formula & space group & case & method & result \\
\hline
Tm3ScCo2Ge3S9 & R-3 & temperature: 300 & ML-r²SCAN+D4 & direction-averaged phonon thermal conductivity of the isotopically pure crystal at 300 K from the Boltzmann transport equation with r2SCAN 1.41 W/mK \\
Ba8BiF8S7 & P21/m & at T = 300 K & ML-r²SCAN & lattice thermal conductivity κl in the absence of isotopic disorder 1.33 W/mK \\